Crystal  Theory  Remark  per-atom formation energy [eV/atom]
Ca63Zr26Ti6Pd5 glass  ML-r²SCAN  a learned potential made the glass  0.13